Estimates, from a fitted model

compound | ML-estimated low-frequency dielectric constant
Li2.85Zn0.15TaB0.076O4.115 = 16.0
OsI2O = 16.2
NaCoCl3 = 6.1
Li2NiH2C4N4O = 5.3
Fe0.07Cu0.93O = 13.2
MgZr0.1Ti1.9O5 = 20.6
Rb4CdReB5O14 = 6.7
S2Be (P21/c, No. 14) = 9.8
GaB3As4 = 10.5
PbTi0.2Hf0.8O3 = 115
Ba1.92Nd0.04Ce0.04MgSi0.75Ge1.25O7 = 8.9
Mg2.76Sr0.24P2O8 = 6.5
Cs0.5Rb0.5F = 7.5
In2Cu3H2W3O16 = 12.9
Cs5B19O31 (C2/c) = 4.95
KFe4As5O19 = 10.1
KC3 = 5.3
Ni3MnO6 (Cmmm, No. 65) = 12.2
WReNdO8 = 13.2
Al3Ba4AgO9 = 12.4
MgSr2Ge2Te7 = 13.4
VNa6IO5 = 7.8
TaLiSe3 = 30.0
BaTa2O6 (barium metatantalate) = 51